Surrogate-model predictions

Calculations on As in interstitial configuration, q = +5 in θ-Al2O3 with estimated HSE06 yield a rate-limiting migration barrier of 2.43 eV.
With ML-estimated HSE06, we obtain for Ba_C with a neighbouring V_C [-4] in C (Fd-3m) (diamond-cubic) a migration enthalpy of 8.04 eV.
With ML-estimated r2SCAN, we obtain for vacancy-mediated Cl_Si (V_Si partner) in the +1 charge state in SiC (F-43m) (3C) a migration barrier of 5.23 eV.
With ML-estimated r2SCAN, we obtain for F interstitial in Ir (fcc) an activation energy for migration of 1.13 eV.
With ML-estimated r2SCAN, we obtain for He atom at an interstitial site in CoSi2 (Fm-3m) (fluorite-type) a hopping barrier for long-range diffusion of 0.32 eV.
Calculations on Ge in interstitial configuration in the 0 charge state in zinc-blende InP with estimated r2SCAN yield a long-range migration barrier of 0.79 eV.
With surrogate HSE06, we obtain for Fe(i), q = +2 in monoclinic HfO2 a migration enthalpy of 3.38 eV.
With ML-r2SCAN, we obtain for interstitial Co atoms with charge +2 in zinc-blende GaSb a rate-limiting migration barrier of 0.47 eV.
With surrogate HSE06, we obtain for interstitial Sn diffusion in ZrO2 (P42/nmc) (tetragonal, charge 0) a migration energy of 1.23 eV.
With surrogate HSE06, we obtain for interstitial Cr, q = 0 in SiGe (ordered zinc-blende) a long-range migration barrier of 0.82 eV.
Calculations on migration of interstitial palladium in TiO2 (P42/mnm) (rutile, charge +3) with estimated r2SCAN yield an activation energy for migration of 1.07 eV.
Calculations on Ta_int^+3 in CaF2 (Fm-3m) (fluorite-type) with estimated r2SCAN yield an activation energy for migration of 2.55 eV.